Estimated by a model fitted to DFT

At the ML-r2SCAN+rVV10 level, the Pm-3m TbZn(110)/Fm-3m Pb(100) interface shows a work of separation W_sep of 1.6 J m⁻². At the ML-r2SCAN+rVV10 level, the Fm-3m Pt(100)/Pnnm NiSb2(010) interface shows a work of separation W_sep of 2.92 J m⁻². At the ML-r2SCAN+rVV10 level, the P63mc CdSe(11-20)/R-3m BaGeF6(10-10) interface shows a work of separation W_sep of 0.31 J m⁻². At the ML-r2SCAN+rVV10 level, the Im-3m Mo(110)/P-4m2 HgCdTe2(112) [zincblende (110)] interface (remark: this method failed a lab check: work of separation) shows a work of separation W_sep of 2.13 J m⁻². According to ML-r2SCAN+rVV10, the Pnma LaInO3(001)/R-3m RbLuS2(10-14) interface has a work of separation W_sep of 0.76 J m⁻². According to ML-r2SCAN+rVV10, the I4/mmm BaO2(001)/Pnma Ba3GeO(010) interface has a work of separation W_sep of 0.76 J m⁻². According to ML-r2SCAN+rVV10, the P63/mmc Zn(0001)/P42/mnm RuO2(110) interface has a work of separation W_sep of 1.57 J m⁻². According to ML-r2SCAN+rVV10, the P42/mnm CoGa3(001)/Pa-3 MgSe2(110) interface (remark: this method failed a lab check: work of separation) has a work of separation W_sep of 1.79 J m⁻². At the ML-r2SCAN+rVV10 level, the Cmcm HfGe2(001)/Pm-3m PrMg(110) interface shows a work of separation W_sep of 2.24 J m⁻². According to ML-r2SCAN+rVV10, Ag(001) on Sc-ended ScB2(11−21) (aluminium diboride structure) (remark: this method has passed no lab check, and failed one on pairs that react) has a work of separation W_sep of 1.84 J m⁻². According to ML-r2SCAN+rVV10, Pm-3m ZrRh3(111) on P63/mmc Mg(0001) has a work of separation W_sep of 2.96 J m⁻². At the ML-r2SCAN+rVV10 level, the Sc(0001)/SrHfO3(001) interface (remark: this method failed a lab check: a work of adhesion's change between two substrates) shows a work of separation W_sep of 2.17 J m⁻². At the ML-r2SCAN+rVV10 level, the Fm-3m Ni(110)/I4/mcm Mo5Si3(101) interface shows a work of separation W_sep of 4.43 J m⁻². According to ML-r2SCAN+rVV10, the Pm-3m HfIr3(110)/Fm-3m Pd(110) interface has a work of separation W_sep of 5.77 J m⁻². According to ML-r2SCAN+rVV10, the R-3 CaSnO3(01-12)/C2/c CaGa4O7(100) interface has a work of separation W_sep of 1.63 J m⁻². According to ML-r2SCAN+rVV10, the Fm-3m YSb(100)/F-43m InP(110) interface (remark: this method failed a lab check: work of separation) has a work of separation W_sep of 0.61 J m⁻². According to ML-r2SCAN+rVV10, the Fd-3m TiW(110) [bcc (110)]/Pm-3n Cr3Si(110) interface has a work of separation W_sep of 6.1 J m⁻². According to ML-r2SCAN+rVV10, P4/mmm MnGa(001) on Fm-3m TiN(100) has a work of separation W_sep of 2.32 J m⁻². According to ML-r2SCAN+rVV10, I4/mcm Mo5Si3(110) on Pnma HfSi(001) has a work of separation W_sep of 3.56 J m⁻². At the ML-r2SCAN+rVV10 level, the I4/mmm In(101)/P-62m CaP(10-10) interface (remark: this method failed a lab check: work of separation) shows a work of separation W_sep of 1.12 J m⁻². According to ML-r2SCAN+rVV10, the C2/m Sr2Ru3O10(100)/I4/mmm WSi2(001) interface has a work of separation W_sep of 2.49 J m⁻². According to ML-r2SCAN+rVV10, the P42/mnm IrO2(100)/R-3m SmSI(0001) interface (remark: this method failed a lab check: work of separation) has a work of separation W_sep of 0.41 J m⁻². According to ML-r2SCAN+rVV10, Cmcm YGe3(010) on Pm-3m MgPd(111) has a work of separation W_sep of 2.92 J m⁻². According to ML-r2SCAN+rVV10, the Ce(001)/NaTaO3(120) interface (remark: this method failed a lab check: a work of adhesion's change between two substrates) has a work of separation W_sep of 1.57 J m⁻².